Machine-learning estimates for known or invented materials (not first-principles results)

When titanium lanthanum hafnium oxide glass (La/(Ti+La+Hf) = 0.28, Hf/(Ti+La+Hf) = 0.15) is calculated with ML-r2SCAN+rVV10 (remark: a learned potential made the glass), the Young's modulus is 110 GPa.